| Formula | Space group | Functional | Imaginary part of the dielectric constant due to interband transitions at 5 eV |
|---|---|---|---|
| ZnAuPtMg | No. 216 | ML-DFT (r2SCAN) | 4.58 |